TlMgInBr6 (P312); ML-r²SCAN+rVV10, quasi-harmonic to first order; mean linear thermal expansion at 300 K by r2SCAN 21.7 10⁻⁶/K
Hf₄Au₃K₅O₁₂ (C2/m); ML-r2SCAN meta-GGA; electronic permittivity by r2SCAN 4.18
chromium(II) bromide (CrBr₂) (Pnna); ML-r²SCAN and r²SCAN+rVV10; static permittivity 6.25
Au₃Pt (Pm3̄m), Au_Pt + Pt_Au antisite pair, charge: 0; ML-r2SCAN meta-GGA; energy to exchange two nearby atoms 0.15 eV
Ti10CSb6 (P6/mmm); ML-r2SCAN meta-GGA; predicted band gap 0.00 eV
AuRuP (Cc); ML-HSE06 hybrid DFT; predicted band gap 0.00 eV
Sn-ended 211 MAX-type Zr₂SnC(0001)/Os(0001) interface; ML-r²SCAN+rVV10 (remark: this method failed a lab check); work of separation 3.53 J/m²
SrCl₂(111)/Ca₃PN(100) interface; ML-r²SCAN+rVV10 (remark: this method failed a lab check); work of separation 0.58 J/m²